Estimates, from a fitted model

For each compound: ML-estimated highest Raman-active frequency [cm⁻¹]; ML-estimated Debye characteristic temperature [kelvins]
Dy₆Sn₈W₂O₂₉ = 810 445
PAs₂O₇ (space group P2₁, #4) = 1100 503
KIn₃S₅ = 350 217
N₆As₄PbCl₆ = 1200 179
MnTe2I = 200 146
Ga₀.₆₉Fe₁.₃₁O₃ = 720 584
Na2B2Rh = 890 359
CdNi2As2 = 260 248
Sr3B1.9N0.1S6 (space group C2/c) = 970 279
Al₄Ge₃O₁₂ = 990 625
Tb₂CuS₄ = 350 276
ordered Na₀.₅Li₀.₅Si = 560 360
MnBi₂F₁₂ = 650 213
Cs₂CF₆ = 1100 144
ErRu₃C = 530 395
NdInS₂O = 510 278
AgFeNb₃O₉ = 840 436
CePr₃Fe₄O₁₂ = 670 466
PbTa₁.₉₈W₀.₀₂V₂O₁₁ = 1000 326
Zn₄Ta₂O₉ = 810 390
RbK₂N = 290 156
AuTeBr = 210 129
PdSiS (space group P2₁3, #198) = 480 405
EuN₀.₀₂Si₁.₉₈ = 430 327